Surrogate-model predictions.

Crystal; Symmetry; Case; Theory; Remark; ε(+/0) − Ev [eV]
SnCd2SiP4; I-4; Ti_Cd center; ML-r2SCAN with HSE06 band edges; further charges may be stable; 1.00
SbVO5; P2_1/c; O_i center; ML-HSE06; further charges may be stable; 1.82
GaMnCuSe3; Cm; V_Se center; ML-HSE06; further charges may be stable; 0.23
AcInTe3; Cc; Te_In center; ML-DD-RSH-CAM; further charges may be stable; 0.58
CsSmC2O6; C2/c; Cl_O center; ML-r2SCAN with HSE06 band edges; "further charges may be stable; 4f levels left out"; 3.41
Zn3Se2S; Cc; Li_Zn center; ML-HSE06; further charges may be stable; 0.01
NaCsTeOF6; Cmc2_1; F_Na center; ML-DD-RSH-CAM; further charges may be stable; 3.51
GaHg2AgS4; I-42m; Si_Ga center; ML-r2SCAN with HSE06 band edges; further charges may be stable; 1.16
ZnSiO2; Pna2_1; O_Zn center; ML-DD-RSH-CAM; further charges may be stable; 0.73
SnZn2GeP4; Cmc2_1; Zn_i center; ML-DD-RSH-CAM; further charges may be stable; 1.06
Cu2In2Te3S; C2; Fe on Cu's site; ML-r2SCAN+rVV10 with HSE06 band edges; further charges may be stable; 0.72
Hf15PbO32; P1; Br_O center; ML-HSE06; further charges may be stable; 3.35
Ga5Lu3O12 garnet; -; Cl_O center; ML-HSE06; further charges may be stable; 5.06
Al2SiO5; Pccn; Si_Al center; ML-HSE06; further charges may be stable; 6.20
C2H4N4S; P2_1/c; N_C center; ML-HSE06; further charges may be stable; 1.21
YKS2; R-3m; Ba_K center; ML-r2SCAN+rVV10 with HSE06 band edges; further charges may be stable; 3.20
C4H6N6O6; P-1; F on O's site; ML-HSE06; further charges may be stable; 1.27
Ta2CoO6; Pnn2; W_Ta center; ML-r2SCAN with HSE06 band edges; further charges may be stable; 2.93
SrLiAsO4; P6_3; W_As center; ML-r2SCAN with HSE06 band edges; further charges may be stable; 4.61
CdMgSi2P4; I-4; Eu_Mg center; ML-r2SCAN with HSE06 band edges; further charges may be stable; 0.64
Sr4CaO5; I4/m; La on Sr's site; ML-DD-RSH-CAM; further charges may be stable; 6.37
Ge2ON2; Cmc2_1; V_N center; ML-DD-RSH-CAM; further charges may be stable; 3.64
InTm2Na3Se6; C2/m; Sn_In center; ML-HSE06; "further charges may be stable; 4f levels left out"; 1.17
PdBaTe; I4_1md; F_Te center; ML-r2SCAN+rVV10 with HSE06 band edges; further charges may be stable; 0.55